Estimates for ideal, clean interfaces

Within estimated r²SCAN+rVV10, cubic YMg (100) on top of cubic HfW2 (111) is found to have a work of separation of 3.38 J/m². hexagonal close-packed Lu (10-11) on top of α-V3S (100) was studied in estimated r²SCAN+rVV10, where its work of separation equals 3.31 J/m².